Output of a DFT surrogate for possibly hypothetical materials:

Compound	Functional	Remark	Result
amorphous S37Sb46Se17	ML-r²SCAN+D3	a learned potential made the glass	predicted gap without tail states 1.54 eV
amorphous Si0.46La0.39Sr0.15O1.655	ML-hybrid DFT (HSE06)	a learned potential made the glass	predicted gap with tail states 5.58 eV
amorphous Ta58Si28Al8Er6 oxynitride with 31% N	ML-DFT (r2SCAN)	a learned potential made the glass	predicted gap with tail states 2.59 eV
amorphous Ga13S72Si15	ML-hybrid DFT (HSE06)	a learned potential made the glass	predicted gap without tail states 2.93 eV
amorphous As7Sb29Se64	ML-r²SCAN+D3	a learned potential made the glass	predicted gap without tail states 1.28 eV
amorphous Si48Y26Ce19Ta7 oxide	ML-hybrid DFT (HSE06)	a learned potential made the glass	predicted gap with tail states 4.59 eV
amorphous Sr0.45Ti0.27Si0.15La0.13O1.485	ML-hybrid DFT (HSE06)	a learned potential made the glass	predicted gap with tail states 4.78 eV
amorphous AlSiTaOxNy (Al:Si:Ta = 53:31:16, O:N = 86:14)	ML-DFT (r2SCAN)	a learned potential made the glass	predicted gap with tail states 3.19 eV
amorphous As7Ga22S8Sb18Te45	ML-hybrid DFT (HSE06)	a learned potential made the glass	predicted gap without tail states 1.58 eV
amorphous As77Ge11Sb12	ML-hybrid DFT (HSE06)	a learned potential made the glass	predicted gap without tail states 1.57 eV
amorphous Si0.42Sr0.35Al0.23O1.535	ML-hybrid DFT (HSE06)	a learned potential made the glass	predicted gap with tail states 5.34 eV
amorphous Ge18Si6Te76	ML-hybrid DFT (HSE06)	a learned potential made the glass	predicted gap without tail states 1.31 eV
amorphous Ge33Se34Si33	ML-r²SCAN+D3	a learned potential made the glass	predicted gap without tail states 1.52 eV
amorphous TaGeOxNy (Ta:Ge = 60:40, O:N = 74:26)	ML-hybrid DFT (HSE06)	a learned potential made the glass	predicted gap with tail states 3.41 eV
amorphous Ge46Sb3Se51	ML-r²SCAN+D3	a learned potential made the glass	predicted gap without tail states 1.48 eV
amorphous S0.8As0.2	ML-hybrid DFT (HSE06)	a learned potential made the glass	predicted gap without tail states 2.92 eV
amorphous Mg67Al22Ta11 oxide	ML-DFT (r2SCAN)	a learned potential made the glass	predicted gap with tail states 3.82 eV
amorphous Sc55As38Ti7 oxynitride with 35% N	ML-DFT (r2SCAN)	a learned potential made the glass	predicted gap with tail states 2.52 eV
amorphous As27Sb25S34Si14	ML-r²SCAN+D3	a learned potential made the glass	predicted gap without tail states 1.55 eV
amorphous Ge10Sb27Si20Te43	ML-r²SCAN+D3	a learned potential made the glass	predicted gap without tail states 1.07 eV
amorphous As25Ge6S39Se30	ML-hybrid DFT (HSE06)	a learned potential made the glass	predicted gap without tail states 2.56 eV
amorphous As80Ga8S12	ML-hybrid DFT (HSE06)	a learned potential made the glass	predicted gap without tail states 1.73 eV
amorphous Te0.75As0.25	ML-r²SCAN+D3	a learned potential made the glass	predicted gap without tail states 0.90 eV
amorphous Ga8Ge41S3Te48	ML-r²SCAN+D3	a learned potential made the glass	predicted gap without tail states 1.04 eV
amorphous Si0.75Ta0.25O2.125	ML-hybrid DFT (HSE06)	a learned potential made the glass	predicted gap with tail states 5.40 eV
amorphous Sn0.85Ge0.15O2	ML-DFT (r2SCAN)	a learned potential made the glass	predicted gap with tail states 2.53 eV
amorphous Si91La7Mg2 oxynitride with 26% N	ML-DFT (r2SCAN)	a learned potential made the glass	predicted gap with tail states 3.46 eV
amorphous SiTaYOxNy (Si:Ta:Y = 82:12:6, O:N = 82:18)	ML-hybrid DFT (HSE06)	a learned potential made the glass	predicted gap with tail states 3.94 eV
amorphous Si0.6La0.23Y0.17O1.8	ML-DFT (r2SCAN)	a learned potential made the glass	predicted gap with tail states 4.59 eV
amorphous Si62Al32La6 oxide	ML-DFT (r2SCAN)	a learned potential made the glass	predicted gap with tail states 4.37 eV
amorphous Si0.38La0.32Y0.3O1.69	ML-hybrid DFT (HSE06)	a learned potential made the glass	predicted gap with tail states 5.57 eV
amorphous As14Sb22Se39Te25	ML-hybrid DFT (HSE06)	a learned potential made the glass	predicted gap without tail states 1.55 eV